Machine-learning estimates, not calculations

We ran surrogate r2SCAN+rVV10 on Fm-3m Yb(111) on R-3m CaCN2(11-20) (remark: this method failed a lab check: work of separation) and found that its work of separation per unit area is 0.98 J/m². We ran surrogate r2SCAN+rVV10 on LuNiSb(110) grown on As2Se3(010) and found that its work of separation per unit area is 1.29 J/m². We ran surrogate r2SCAN+rVV10 on Fm-3m SrO(100) on P4/nmm PbClF(001) and found that its work of separation per unit area is 0.33 J/m². When Cu6Sn5(001) grown on AlSb(110) is calculated with surrogate r2SCAN+rVV10 (remark: this method failed a lab check: work of separation), the work of separation per unit area is 1.23 J/m². We ran surrogate r2SCAN+rVV10 on FeNi3(100) grown on YGe3(010) and found that its work of separation per unit area is 4.14 J/m². When Ni(001) in contact with N-terminated antiperovskite-type Ti3AlN(111) is calculated with surrogate r2SCAN+rVV10 (remark: this method has passed no lab check, and failed one on pairs that react), the interface separation energy is 4.06 J/m². When TiSi2(010) (Fddd) grown on Ti3InN(100) is calculated with surrogate r2SCAN+rVV10, the work of separation per unit area is 3.25 J/m². When Ibam V6Si5(010) on Pnma GeSe(100) is calculated with surrogate r2SCAN+rVV10 (remark: this method failed a lab check: work of separation), the work of separation per unit area is 1.74 J/m².